Neither calculated nor measured, every value below is a machine-learned model's estimate of what the named method would find. Some random noise has been added.

ML-r2SCAN meta-GGA puts the segregation energy (dopant energy at the best interface site minus that inside the semiconductor) for gallium at a site normally held by Ge at the interface that Ge (111) forms with Rh2Ge (remark: an idealized interface) at 0.0 eV.
In ML-HSE06 hybrid DFT, the neutral complex binding energy associated with an extra silver atom on the monolayer directly beside one zirconium atom in place of a host W atom in single-layer WSe2 is 2.05 eV.
The ML-r2SCAN meta-GGA data give the segregation energy (minimum dopant energy over interface sites minus its energy within the semiconductor) for one chromium atom in an interstitial position at the boundary between Si (111) and a film of V3Pt (relaxed from COD 1538794) (remark: an idealized interface) as -1.8 eV.
The value we adopt for the ML-HSE06 hybrid DFT binding energy (positive if they attract) (between neutral defects) of a defect pair of a substitutional W dopant and a substitutional vanadium dopant in germanium (Ge) is 1.8 eV.
Within the ML-r2SCAN meta-GGA approximation, the relaxed adhesion energy (work per area to split the interface, minimized over which surface keeps the impurity) for Pd (001) on baddeleyite-structured HfO2 (111) with 12.3 atoms/nm² of sulfur trapped beneath the film (remark: not checked against measurements) takes the value 0.1 J/m2.
The ML-HSE06 hybrid DFT complex binding energy (> 0 is attractive) for neutral pair from neutral constituents for Cd on Ge's site next to Li on Ge's site in zinc-blende SiGe (F-43m, an ordered alloy) is 2.0 eV.
The binding energy (positive if they attract) (between neutral defects) for a substitutional S impurity at the F site complexed with a Co interstitial defect in fluorite calcium fluoride, according to ML-HSE06 hybrid DFT, is 6.5 eV.
Based on ML-r2SCAN meta-GGA, the best-site segregation energy for one carbon atom in an interstitial position sitting between the Gd (hcp) film and the SiGe (100) surface (remark: an idealized interface) is estimated at -4.5 eV.
The table lists the ML-HSE06 hybrid DFT binding energy of the complex (neutral pair from neutral constituents, positive if bound) for Au on Si's site next to Pd on Si's site in zinc-blende SiGe (F-43m, an ordered alloy) as 0.7 eV.
When an interface holding a sheet density of 1.1e15 silicon atoms per cm² between Ag (001) and Pd2Si (11-21) (remark: this method has passed no lab check, and failed one on pairs that react) is treated with ML-r2SCAN+rVV10, the interfacial work of separation is about 2.0 J/m2.
